ReZn on top of a-ZrO2
functional: ML-r²SCAN
remark: a learned potential made the glass; this method failed a lab check
eWF: 3.93 eV

crystalline Ta3HfN4 on top of a-HfO2, interfacial oxygen 4.5 nm⁻²
functional: ML-r²SCAN
remark: a learned potential made the glass; this method failed a lab check
eWF: 4.46 eV